Formula & Space group & Theory & Modulus of elasticity in shear [GPa] \\
\hline
TlGeAsTe$_3$ & P2$_1$/m & ML-r2SCAN+rVV10 & 15.7 \\
Sc$_2$Mn$_2$Ga$_3$ & C2/m & ML-r2SCAN & 55 \\
Y24Fe7RuO48 & Cm & ML-r2SCAN & 61 \\
Zr4V2W3Re3 & R-3m & ML-r2SCAN & 78 \\
GaCrMo$_2$O$_8$ & P$\bar{1}$ & ML-r2SCAN+U & 96 \\
Au4PtGa3 & Imm2 & ML-r2SCAN & 24.3 \\
Y$_3$GaN$_2$ & P6$_3$/mmc & ML-r2SCAN+D4 & 75 \\
Yb$_3$Pt$_4$ & R$\bar{3}$ & ML-r2SCAN & 37.3 \\
Ca6SiP2Te3 & C2/m & ML-r2SCAN+rVV10 & 29.7 \\
ThIr$_6$Se$_3$SO$_3$ & C2/m & ML-r2SCAN & 65 \\
GaHf & R$\bar{3}$m & ML-r2SCAN+rVV10 & 73 \\
Zn(N3)2 & C2 & ML-r2SCAN+rVV10 & 8.8 \\
RhSb$_{16}$Si$_{16}$Te$_{47}$ & P1 & ML-r2SCAN+rVV10 & 14.0 \\
MgBe$_3$Se$_4$ & I$\bar{4}$2m & ML-r2SCAN+rVV10 & 38.9 \\
Zr$_6$Fe$_5$Cu$_3$PdRh$_6$ & P$\bar{6}$m2 & ML-r2SCAN & 61 \\
Ba2RhSi & P21/m & ML-r2SCAN & 8.4 \\